These calculated values have been blurred a little, so none is exact.

For diffusion of the In_{Nb}-V_{Nb} complex in columbium, the approximate DFT-r2SCAN highest transition-state energy among solute hops is about 1.01 eV.
For a substitutional Mg impurity (Al or Ga site) at the Al0.5Ga0.5As/GaAs(001) interface (sheet concentration of 0.78×10¹⁴ atoms/cm²), the energy of segregation to the interface from within GaAs at the approximate DFT-r2SCAN level of theory is about 0.0 eV.
Applied to Pd(001) on LaOCl(001) (matlockite structure), approximate r²SCAN+rVV10 with HSE06 band edges gives the n-type Schottky barrier height as 2.35 eV.
Q: What is the approximate DFT-HSE06 charge-state transition level (2+/+) referenced to the VBM for N on O's site next to N on O's site in alpha-Al2O3 (R-3c)? A: 2.5 eV.
The predicted charge-state transition level (2+/+) under the CBM for N on O's site next to interstitial H in rutile SnO2 (P42/mnm), using approximate DFT-HSE06, is about 2.6 eV.
Next is Mg on Si's site next to interstitial Cu in α-quartz SiO2 (P3221) (remark: Mg_Si–Cu_i(0) can rearrange into a lower defect; Mg_Si–Cu_i can rearrange into a lower defect), where approximate DFT-r2SCAN puts the charge-state transition level (0/−) referenced to the VBM at 3.2 eV.
For a system consisting of N on O's site next to N on O's site in HfSiO4 (I41/amd), the approximate PBE0 association energy (energy cost of separating the pair) for N_{O}[−] + N_{O}[−] -> (N_{O}-N_{O})[2−] is about -0.20 eV.
The approximate DFT-HSE06 number for the association energy (energy cost of separating the pair) for V_{As}[+] + V_{Ga}[3−] -> (V_{As}-V_{Ga})[2−] of an arsenic–gallium divacancy in gallium monoarsenide (remark: v_As can rearrange into a lower defect; v_Ga can rearrange into a lower defect) is 1.97 eV.
The entry for Ta_{i} diffusion in zinc monoselenide (doubly positive, unpaired electrons: 3) (remark: If the spin changes on the way, to 1 unpaired electrons, the barrier in r2SCAN could be as low as 1.30 eV) records the approximate DFT-r2SCAN migration barrier in all three dimensions as about 1.63 eV.
We consider a defect pair of a C-for-Al substitution and an Al vacancy in corundum (aluminum(III) oxide), for which the approximate DFT-r2SCAN charge-state transition level (+/0) referenced to the VBM is about 1.14 eV.
For the CBO (CeO2 − RbErO2) for Fm-3m CeO2(111) on R-3m RbErO2(0001) (remark: 4f levels left out), the approximate r²SCAN+rVV10 with HSE06 band edges value is about -3.5 eV.
With approximate HSE06 with spin–orbit coupling, the VBO (GaAs0.8125Sb0.1875 − In0.1875Ga0.8125As0.75Sb0.25) for GaAs0.8125Sb0.1875/In0.1875Ga0.8125As0.75Sb0.25 (substrate: GaAs(001)) is about -0.20 eV.
The short answer is that the approximate DFT-HSE06 charge-state transition level (3+/2+) referenced to the VBM for a defect pair of a N-for-O substitution and a N-for-O substitution in monoclinic hafnium zirconate (Pc, ordered arrangement of the alloy atoms) is 1.68 eV.
In this work, the CBO (MoSe2 − SnO2) for a MoSe2(0001) (P63/mmc)/SnO2(101) (P42/mnm) junction at the approximate r²SCAN+rVV10 with HSE06 band edges level is 1.00 eV.
As for a defect pair of a N-for-As substitution and an O-for-As substitution in gallium monoarsenide, the association energy (energy cost of separating the pair) for neutral defects with approximate DFT-HSE06 comes out at about 0.70 eV.
When a defect pair of a Si-for-La substitution and the O self-interstitial in A-type lanthanum sesquioxide is treated with approximate DFT-HSE06, the charge-state transition level (3+/2+) referenced to the VBM is 0.7 eV.
